Estimates, from a fitted model

ML-estimated average atomic volume [Å^3]
I2Ir: 30.3
MoNd2O12Os3: 12.71
GdH2CO3F3: 10.67
As4CsO12Sm: 15.48
K2ZnSn3Se8: 30.1
P6Pt10Sr: 16.28
AgClSe3: 25.3
LiNbO7Zn4: 11.34
Cr2CsH4O10Y (space group #2): 13.49
Ga6NP10: 18.72
NaBi2Ru3PbO12: 12.98
Cl6SbSe2Te: 29.5
Ca2F5: 12.80
TlSe0.25S0.75: 26.4
Ge2SSm2: 22.4
Ge2InLiO6: 11.93
AsF6Ga (space group #139): 13.78
Cs2Na14O14Sm3 (space group #71): 15.96
Ag2HfSe3: 22.9
H2O7Si3 (space group #57): 10.71
YBe12: 9.62
K3Ge4Au0.94Cu0.06: 30.0
O12Pr7Sc: 15.70
Na2CdH4Se1.52S0.48O10: 11.42
NiNaRb6O3F6: 19.05
K2PdC4Br2N4: 21.1
K2NaVO4: 16.27
Sr0.03Ca1.97Bi2S3O2 (space group #12): 21.5
As4ErNaO12: 13.35
Cd3CuPtS6: 20.6
F3TeV: 16.94
CaP: 24.3